# Learned estimates of DFT results

Compound & Symmetry & Method & Mean sound speed [km/s] \\
\hline
Sr$_{2}$Ca$_{7}$ScCo$_{4}$Rh & R3m, no. 160 & ML-DFT (r2SCAN) & 2.20 \\
MnBi$_{2}$TeO$_{8}$ & Cmmm, no. 65 & ML-r2SCAN+U & 3.03 \\
BaGa$_{7}$ & Fmm2, no. 42 & ML-DFT (r2SCAN) & 2.38 \\
Zn(NH$_{3}$)$_{2}$(NH$_{2}$)Br & P$\bar{1}$, no. 2 & ML-r2SCAN+rVV10 & 1.86 \\
Ta2B2Al & P4/mbm & ML-DFT (r2SCAN) & 4.10 \\
BaCaF$_{4}$ & P6$_{3}$cm, no. 185 & ML-DFT (r2SCAN) & 2.79 \\
La$_{4}$Cu$_{2}$Ni$_{17}$GeAs$_{8}$ & C2/m, no. 12 & ML-DFT (r2SCAN) & 2.72 \\
Ti$_{4}$AgGa$_{3}$ & I4/mmm, no. 139 & ML-DFT (r2SCAN) & 3.47 \\
Lu$_{4}$GeSe$_{3}$ & I4/mmm, no. 139 & ML-DFT (r2SCAN) & 2.71 \\
Si$_{9}$H$_{6}$FPO$_{3}$S & P$\bar{1}$, no. 2 & ML-r2SCAN+rVV10 & 2.50 \\
V$_{6}$Cr$_{5}$Bi & Immm, no. 71 & ML-DFT (r2SCAN) & 3.10 \\
YOPd4Sn2 & R-3m & ML-DFT (r2SCAN) & 2.04 \\
CuBePtO4 & Imma & ML-DFT (r2SCAN) & 3.24 \\
Fe$_{3}$Nb$_{5}$ & Cmmm, no. 65 & ML-DFT (r2SCAN) & 2.85 \\
POF$_{3}$ & Pnma, no. 62 & ML-r2SCAN+rVV10 & 1.97 \\
Ce2In2RuPt9 & P-62m & ML-DFT (r2SCAN) & 2.16 \\